- orthorhombic BiSbTe3 (Pnma): ML-r2SCAN+rVV10 predicted direct gap E_g,dir with spin-orbit coupling included 0.39 eV